Estimated by a model fitted to DFT

1. P21/c Pd7Se2(10-1) on P4/mmm CoPt(100): estimated r²SCAN+rVV10 work per unit area to separate the interface into two free surfaces 3.5 J/m^2
2. orthorhombic NbB(010)/trigonal GeO2(10-11) interface: estimated r²SCAN+rVV10 (remark: this method failed a lab check: work of separation) work per unit area to separate the interface into two free surfaces 3.35 J/m^2
3. tetragonal Sn(110)/tetragonal ThOTe(001) interface: estimated r²SCAN+rVV10 (remark: this method failed a lab check: work of separation) work per unit area to separate the interface into two free surfaces 0.54 J/m^2
4. fcc Cu(100)/rhombohedral RbNdS2(10-11) interface: estimated r²SCAN+rVV10 (remark: this method failed a lab check: work of separation) work per unit area to separate the interface into two free surfaces 0.71 J/m^2
5. P6/mmm NbB2(10-11) on P6422 TaSi2(0001): estimated r²SCAN+rVV10 work per unit area to separate the interface into two free surfaces 3.52 J/m^2
6. orthorhombic Fe3Al2Si4(001)/orthorhombic Nb3B4(001) interface: estimated r²SCAN+rVV10 work per unit area to separate the interface into two free surfaces 4.59 J/m^2
7. rhombohedral Bi3Se4(0001)/orthorhombic Bi2TeO6(010) interface: estimated r²SCAN+rVV10 (remark: this method failed a lab check: work of separation) work per unit area to separate the interface into two free surfaces 0.32 J/m^2
8. chalcopyrite MgGeAs2(110)/tetragonal BaTiO3(110) interface: estimated r²SCAN+rVV10 work per unit area to separate the interface into two free surfaces 1.24 J/m^2
9. Fm-3m HoTe(100) on Fm-3m AcH2(110): estimated r²SCAN+rVV10 work per unit area to separate the interface into two free surfaces 0.99 J/m^2
10. C2/m TaSb2(001) on P63mc AlN(10-10): estimated r²SCAN+rVV10 (remark: this method failed a lab check: work of separation) work per unit area to separate the interface into two free surfaces 2.71 J/m^2
11. cubic ThN(111)/monoclinic TaSb2(10-1) interface: estimated r²SCAN+rVV10 work per unit area to separate the interface into two free surfaces 2.25 J/m^2
12. body-centered cubic W(110)/orthorhombic ZnSiN2(010) interface: estimated r²SCAN+rVV10 (remark: this method failed a lab check: work of separation) work per unit area to separate the interface into two free surfaces 2.95 J/m^2